Output of a DFT surrogate (not simulated directly).

Crystal; Symmetry; Case; Theory; Remark; (0/-) acceptor level above the valence band [eV]
Al2Te3; Cc; Al-site Zn; ML-HSE06 hybrid DFT; further charges may be stable; 0.20
O2Si; I-42d; O-site P; ML-HSE06 hybrid DFT; further charges may be stable; 5.21
wakefieldite (O4VY); -; O-site N; ML-HSE06 hybrid DFT; further charges may be stable; 2.28
Cd2SeTe3Zn2; C2; Zn vacancy; ML-DD-RSH-CAM; further charges may be stable; 0.54